Predictions of a model fitted to DFT for real and hypothetical materials:

We ran ML-HSE06 hybrid DFT on Ti₃O₃N₂ [Cmc2₁, orthorhombic] and found that its RI is 2.62.